1. Pb$_2$(Se$_2$O$_5$)(SeO$_3$) (P$\bar{1}$): ML-DFT (r2SCAN) static dielectric constant 18
2. Na2ErAl2AgO6 (C2/m): ML-DFT (r2SCAN) static dielectric constant 11
3. RaTl$_3$GeF$_9$ (Pm): ML-r²SCAN and r²SCAN+rVV10 static dielectric constant 15
4. La3UO6Br3 (P63/m): ML-DFT (r2SCAN) static dielectric constant 20
5. HfSnS$_4$ (I4$_1$md): ML-DFT (r2SCAN) static dielectric constant 28
6. Al$_{10}$In$_2$Ga$_3$P$_{15}$ (P2$_1$): ML-DFT (r2SCAN) static dielectric constant 10
7. BeZnAs$_4$ (P4$_1$): ML-r²SCANh static dielectric constant 11
8. Zn2GeO4 (Pbca): ML-DFT (r2SCAN) static dielectric constant 9
9. HgSn(GdO$_3$)$_2$ (R$\bar{3}$): ML-r²SCANh static dielectric constant 21
10. TlYW$_2$O$_8$ (C2/c): ML-r²SCAN+U, with HSE06's ε∞ static dielectric constant 18
11. MgLaNb$_2$O$_3$N$_3$ (P1): ML-hybrid DFT (HSE06) static dielectric constant 50
12. Ag$_2$MnGeS$_4$ (Pna2$_1$): ML-DFT (r2SCAN) static dielectric constant 9
13. ScZnB5O10 (P21/c): ML-DFT (r2SCAN) static dielectric constant 9
14. Li$_4$Y$_3$Nb$_3$Te$_3$W$_2$O$_{26}$ (P2$_1$/c): ML-hybrid DFT (HSE06) static dielectric constant 21
15. GdTaO$_4$ (P3m1): ML-DFT (r2SCAN) static dielectric constant 27
16. KPrO$_2$ (R$\bar{3}$m): ML-r²SCANh static dielectric constant 16
17. Sr$_4$LaSbTe$_2$Se$_2$ (R3m): ML-r²SCAN and r²SCAN+rVV10 static dielectric constant 14
18. Mo1 O6 Sr2 Ti1 (P6₃mc): ML-r²SCAN+U and HSE06 static dielectric constant 44
19. Ba$_2$BiInSe$_5$ (Cmc2$_1$): ML-r²SCAN and r²SCAN+rVV10 static dielectric constant 22
20. CsBa2Pu3SnSe4Cl13 (P-1): ML-r²SCAN and r²SCAN+rVV10 static dielectric constant 9
21. BiHfSbO$_6$ (P$\bar{3}$1c): ML-r²SCANh static dielectric constant 34
22. K$_2$CoS$_2$ (Ibam): ML-r²SCAN+rVV10 and HSE06 static dielectric constant 7
23. Sc$_4$In$_4$Te$_9$Se$_3$ (Pc): ML-r²SCAN and r²SCAN+rVV10 static dielectric constant 14
24. BaTi2SiSe7 (R3): ML-DFT (r2SCAN) static dielectric constant 26
25. MnPd(PO4)2Br2 (P-1): ML-r²SCAN+U and HSE06 static dielectric constant 10
26. NaLi5S3 (Imm2): ML-r²SCAN and HSE06 static dielectric constant 9
27. Ti$_3$SeO$_8$ (P2/c): ML-hybrid DFT (HSE06) static dielectric constant 47
28. AgBiO2 (P21/m): ML-DFT (r2SCAN) static dielectric constant 22
29. FeSeF$_7$ (P2$_1$): ML-r²SCAN+U and HSE06 static dielectric constant 8
30. MgCaO$_2$ (P3m1): ML-hybrid DFT (HSE06) static dielectric constant 9
31. RaIn4Ti4O15 (P-3c1): ML-DFT (r2SCAN) static dielectric constant 41
32. Nd$_3$O$_3$Se (R$\bar{3}$): ML-DFT (r2SCAN) static dielectric constant 16